Machine-learning estimates, not calculations

surrogate DFT (r2SCAN) predicts that the vanadium–vacancy pair moving on the silicon sublattice in diamond-cubic silicon (2+ charge state) has a migration barrier of 1.82 eV.

surrogate hybrid DFT (HSE06) predicts that the beryllium-molybdenum pair (Be$_{Ti}$–Mo$_{Ti}$) in rutile titania has a binding energy E$_{b}$ for (Be$_{Ti}$-Mo$_{Ti}$)$^{•••}$ from Be$_{Ti}^{•}$ + Mo$_{Ti}^{••}$ (> 0 is attractive) of 0.18 eV.

ML-hybrid DFT (HSE06) predicts that Cd on Al's site next to O on N's site in wurtzite AlN in P63mc has a binding energy E$_{b}$ for E$_{F}$ at midgap (> 0 is attractive) of 1.14 eV.

surrogate hybrid DFT (HSE06) predicts that Ga on B's site next to interstitial O in h-BN in P63/mmc has a binding energy E$_{b}$ for E$_{F}$ at the VBM (> 0 is attractive) of 0.69 eV.

ML-predicted hybrid DFT (HSE06) gives aluminum on the silicon site next to a vanadium interstitial defect in alpha-quartz silicon dioxide a binding energy E$_{b}$ for (Al$_{Si}$-vanadium$_{i}$)$^{×}$ from Al$_{Si}$′ + vanadium$_{i}^{•}$ (> 0 is attractive) of 1.39 eV.

ML-estimated hybrid DFT (HSE06) predicts that the oxygen-sodium pair (O$_{Ge}$–Na$_{i}$) in diamond-cubic germanium has a binding energy E$_{b}$ for (O$_{Ge}$-Na$_{i}$)$^{•}$ from O$_{Ge}^{×}$ + Na$_{i}^{•}$ (> 0 is attractive) of 0.84 eV.

surrogate hybrid DFT (HSE06) predicts that indium on the zinc site next to a vanadium interstitial defect in wurtzite zinc(II) oxide in P6$_{3}$mc has a binding energy E$_{b}$ for (In$_{Zn}$-vanadium$_{i}$)$^{••}$ from In$_{Zn}^{•}$ + vanadium$_{i}^{•}$ (> 0 is attractive) of -0.5 eV.

ML-estimated hybrid DFT (HSE06) gives the silicon-chlorine pair (Si$_{La}$–Cl$_{i}$) in hexagonal lanthana a binding energy E$_{b}$ for (Si$_{La}$-Cl$_{i}$)′′ from Si$_{La}$′ + Cl$_{i}$′ (> 0 is attractive) of 0.75 eV.